Estimates for ideal, clean interfaces

When a film of Pd₃B(001) (Pnma) on Ca₃WO₆(010) (P2₁/c) is calculated with surrogate r2SCAN+rVV10 (remark: this method failed a lab check: work of separation), the ideal work of separation is 1.82 J m-2.

We ran surrogate r2SCAN+rVV10 on a film of CoPt(100) (P4/mmm) on YTaO₄(010) (P2/c) (remark: this method failed a lab check: work of separation) and found that its ideal work of separation is 1.07 J m-2.